At the ML-DFT-HSE06 level, orthorhombic Mn3TiO8 (space group Cmmm) shows an atomic volume of 9.54 Å³ per atom.
According to ML-DFT-r2SCAN, trigonal K2LiIrH6 (space group P-3m1) has a mean sound velocity vm of 2.06 km/s.
At the ML-r2SCAN shifted to the HSE06 gap level, orthorhombic Gd2MoTe3O12 (space group Pnma) shows a refractive index at 589 nm of 2.13.
At the ML-r2SCAN+U level, tetragonal IrVSbO6 (space group P4_2nm) shows a vib. free energy (50 K) of 75.8 meV/atom.